Formula  Space group  Case  Method  γ_surf [J/m²]
InIrO3  P63/mmc  (10-10) surface  ML-r²SCAN  1.37
YSb3O4Br4  #6  (011) face  ML-r²SCAN  0.27